## V₃ScK₄At₃Br₉ (#194)
ML-r2SCAN+U+rVV10 results
highest longitudinal phonon frequency at gamma: 285 cm-1

## CaCuF₄ (#12)
ML-r2SCAN+U shifted to the HSE06 gap results
refractive index at long wavelengths: 1.461

## Zr3Ir2 (P4/mbm)
ML-DFT-r2SCAN results
resistivity times mean free path along best axis: 12.5 ×10⁻¹⁶ Ω m²

## WAlTi₂Ho₃O₁₃ (#5)
ML-DFT-r2SCAN results
vibrational free energy (200 K): 59.9 meV/atom

## SnHfO₄ (#113)
ML-DFT-r2SCAN results
electron polaron binding: 117 meV

## Mn₁₁V₃SiAu₃ (#71)
ML-DFT-r2SCAN results
width of hyperbolic range: 0.000 eV

## Rb3Nb2Tl3Te8 (Pnma), (011) surface
ML-r2SCAN+rVV10 results
estimated gap at face: 1.42 eV

## Nb₃TiS₄ (#25)
ML-DFT-r2SCAN results
mean sound speed: 4.30 km/s

## FeZn₂Mn₂Sc₂F₁₈ (#12)
ML-r2SCAN+U results
electron density of states mass: 8.7 m_e

## RbF (#225)
ML-DFT-HSE06 results
electronic polarisability: 2.94 Å³ per formula unit

## C₁₀H₈Cl₂P₂SPb (#5)
ML-r2SCAN+rVV10 results
estimated gap slope with log volume: 1.03 eV

## Ga₆B₅O₁₅F₃ (#176)
ML-r2SCAN shifted to the HSE06 gap results
birefringence at 589 nm: 0.040

## Pb2ScSbO6 (Pa-3)
ML-r2SCAN with spin–orbit coupling results
valence spin splitting: 0.00 meV

## Tb₄Si₅Ge₆ (#36)
ML-DFT-r2SCAN results
resistivity times mean free path along best axis: 31.2 ×10⁻¹⁶ Ω m²

## La3ScS6 (Pnnm), at 300 K
ML-r2SCAN+rVV10 results
lattice thermal conductivity (c): 2.45 W/(m K)

## SNAS (NbAl₃Sr₃Si₂O₁₄), at 300 K
ML-r2SCAN+U results
median speed (heat carriers): 2.99 km/s

## VSr₂N₃ (#15), terbium at the strontium position, in the growth that favours it most
ML-r2SCAN with HSE06 band edges results
remark: further charges may be stable
formation energy with Fermi level at valence band top (charge 0): 0.59 eV

## BaTe₂ (#15)
ML-r2SCAN+rVV10 results
vibrational free energy (200 K): -32.6 meV/atom

## V₂Ni₃O₈ (#2)
ML-DFT-r2SCAN results
distance to the next valence band of its spin: 0.058 eV

## Si₃N₄ (#227), hydrogen interstitial, in the growth that favours it most
ML-r2SCAN with HSE06 band edges results
remark: further charges may be stable
formation energy with Fermi level at valence band top (charge +1): 0.12 eV

## Y2InGa2 (I4/mmm)
ML-DFT-r2SCAN results
interband ε2 (1 eV): 28.6

## Rb₂PoF₆ (#164)
ML-DFT-r2SCAN results
estimated least direct gap with spin-orbit coupling: 4.09 eV

## Gd₂S₃O₁₂ (#15)
ML-r2SCAN shifted to the HSE06 gap results
Abbe number: 86

## NiGa2S4 (Imma)
ML-r2SCAN+U results
elastic constant (C12): 39 GPa